README: all listed values are machine-learned estimates of what the stated method would give and should not be cited as calculations or measurements. Some random noise has been added.

Result for the O interstitial with one Mn atom in an interstitial position as its nearest neighbour in germanium (remark: all defects neutral), surrogate HSE06 level, defect-defect binding energy: about 0.9 eV.
Note that the surrogate r2SCAN+rVV10 separation energy per unit area (after relaxation, impurity kept on the side that minimizes the energy) for an interface holding Mn at 0.25 monolayer coverage between Al(001) and Ti-ended aluminium diboride-type TiB2(0001) (remark: this method has passed no lab check, and failed one on pairs that react) is 4.1 J/m2.
As for the Cd(0001)/β-YF3-type YF3(010) junction incorporating O at an areal density of 6.0 nm^-2 (remark: this method failed a lab check: a work of adhesion's change between two substrates), the separation energy per unit area (after relaxation, impurity kept on the side that minimizes the energy) with surrogate r2SCAN+rVV10 comes out at 0.8 J/m2.
What does surrogate r2SCAN give for the relaxed separation work (lower of the values for leaving the impurity on the film or on the substrate) of an interface holding N at 0.69 monolayer coverage between Co(0001) and delafossite-type PdCoO2(01-12) (remark: not checked against measurements)? 1.8 J/m2.
The best-site segregation energy (interface minus semiconductor interior) that surrogate r2SCAN assigns to interstitial Pt at the interface that SiGe(001) forms with alpha-FeSi2 (remark: an idealized interface) is about -2.0 eV.
Surrogate r2SCAN energy of segregation (dopant at the optimal interface site minus dopant in the semiconductor) for amorphous ScTaO4 on SiGe(001) with a single B interstitial at the interface (remark: an idealized interface; a learned potential made the glass): -2.66 eV.
